crystal & space group & system & functional & remark & result \\
\hline
NdCo2In2 & I4/mmm, #139 & - & ML-r2SCAN meta-GGA & - & ħω_p 2.62 eV \\
In$_{x}$Al$_{1-x}$As (x = 0.125)/AlAs heterojunction, strained to GaAs (110) & - & - & ML-HSE06 + SOC & this method failed a lab check & VBM of In$_{0.125}$Al$_{0.875}$As relative to AlAs 0.15 eV \\
LaSc$_{4}$MoAu$_{5}$O$_{16}$ & P$\bar{1}$, #2 & $\mathrm{V_{Au}}$ defect, in the growth that favours it most & ML-r2SCAN with HSE06 band edges & further charges may be stable & formation energy (E$_{F}$ = E$_{g}$/2) 0.82 eV \\
KAg$_{4}$AsSe$_{4}$ & P2$_{1}$, #4 & $\mathrm{H_{i}}$ defect, in the growth that favours it most & ML-r2SCAN with HSE06 band edges & further charges may be stable & formation energy (E$_{F}$ = E$_{g}$/2) 1.48 eV \\
indium & I4/mmm, #139 & isolated P solute atom & ML-r2SCAN meta-GGA & - & enthalpy of solution from the pure element 0.86 eV \\
Mg$_{5}$Pt$_{6}$Sb (magnesium platinum antimonide) & Immm, #71 & - & ML-r2SCAN meta-GGA & - & estimated band gap 0.00 eV \\
Ni$_{3}$P(110)/Cu$_{3}$Al(001) & - & - & ML-r2SCAN+rVV10 & this method failed a lab check & work of interfacial separation 2.80 J/m^2 \\
Si$_{1-x}$Ge$_{x}$ (x = 0.9375)/In$_{x}$Ga$_{1-x}$P (x = 0.9375) heterojunction, strained to InP (001) & - & - & ML-HSE06 + SOC & this method failed a lab check & CBM of In$_{0.9375}$Ga$_{0.0625}$P relative to Si$_{0.0625}$Ge$_{0.9375}$ 0.17 eV \\
SrAs$_{6}$ (strontium arsenide) & Pm$\bar{3}$m, #221 & - & ML-r2SCAN meta-GGA & - & electron-phonon resistivity at 300 K 53 μΩ cm \\
Mg$_{2}$GeSiAs$_{4}$ & I$\bar{4}$, #82 & - & ML-DD-r2SCANH with spin-orbit coupling & - & estimated band gap 1.90 eV \\
a-Ca$_{0.7}$Sc$_{0.3}$O$_{1.15}$ gate dielectric on GaN & - & - & ML-r2SCAN with hybrid band edges & a learned potential made the glass; this method failed a lab check & conduction-band offset ΔE$_{c}$ (Ca$_{0.7}$Sc$_{0.3}$O$_{1.15}$ relative to GaN) 1.36 eV \\
Rb$_{2}$Ce$_{2}$NpS$_{6}$ (rubidium cerium neptunium sulfide) & C2/m, #12 & - & ML-HSE06 hybrid DFT & - & high-frequency relative permittivity 4.32 \\
Ca$_{2}$MgGe$_{2}$S$_{7}$ & P$\bar{4}$2$_{1}$m, #113 & - & ML-r2SCAN meta-GGA & - & average electron effective mass 0.72 m₀ \\
ZnSe/In$_{0.0625}$Ga$_{0.9375}$As$_{0.8125}$P$_{0.1875}$ heterojunction, strained to GaAs (001) & - & - & ML-HSE06 + SOC & this method failed a lab check & CBM of In$_{0.0625}$Ga$_{0.9375}$As$_{0.8125}$P$_{0.1875}$ relative to ZnSe -0.09 eV \\
LiYMgN$_{2}$ (lithium yttrium magnesium nitride) & P3m1, #156 & - & ML-r2SCAN meta-GGA & - & effective mass (holes) 1.04 m₀ \\
Hf6Zn5Fe & Immm & - & ML-r2SCAN meta-GGA & - & ħω_p 2.44 eV \\